{"formula": "Ti3VC3N", "sg": "Pmmm", "xc": "ML-r²SCAN", "rigidity modulus [GPa]": 215}
{"formula": "NiCa3Ta4O14", "sg": "R-3m", "case": "neutral oxygen-site vacancy, O-rich", "xc": "ML-HSE", "defect formation enthalpy ΔH_f [eV]": 5.90}
{"formula": "Ca2Al5Zn5Ag6Au4", "sg": "P-42m", "xc": "ML-r²SCAN", "estimated bandgap [eV]": 0.00}
{"formula": "Ta3V5Mo4(100) surface", "sg": "C2/m", "xc": "ML-GGA-PBEsol", "specific surface energy [J/m^2]": 3.14}